Learned estimates of DFT results for known or invented materials

ML-r²SCAN+rVV10 predicts that K10Y6U3CrS22 (P1) (temperature: 300) has an average LTC at room temperature excluding isotope scattering, from r2SCAN Boltzmann transport calculations of 1.71 W m-1 K-1. ML-r²SCAN+rVV10 gives bilayer CaHBr (remark: this method failed a lab check) a reversible work of separation per unit interface area of 0.278 J/m2. ML-r²SCAN+rVV10 with HSE06 band edges gives half-Heusler YPtSb (100) on top of orthorhombic BiVO<sub>4</sub> (010) a hole barrier from YPtSb into BiVO<sub>4</sub> of 3.55 eV. ML-HSEsol gives Bi<sub>7</sub>ScAg<sub>8</sub>K<sub>8</sub>Cl<sub>40</sub> (P-1, triclinic) a ΔE<sub>f</sub> of -1.32 eV atom⁻¹. ML-r²SCAN+rVV10 predicts that C<sub>10</sub>H<sub>24</sub>AlN<sub>3</sub> (P-1, triclinic) has a predicted E<sub>gap</sub> of 4.26 eV. ML-r2SCAN predicts that scandium digermanide (ScGe<sub>2</sub>) (Cmcm, orthorhombic) (remark: without LO-TO splitting) has a highest optical phonon frequency at Γ of 269 cm-1. ML-r2SCAN gives the barium–hydrogen anti-site defect pair in Ba<sub>5</sub>H<sub>12</sub>C<sub>14</sub>O<sub>24</sub> (Imm2, orthorhombic) (charge: 0) a formation energy of a close antisite pair of 2.89 eV. ML-r2SCAN predicts that a solid solution of cadmium in rhodium at a temperature of 600 K has a Gibbs energy of GB segregation of -0.60 eV.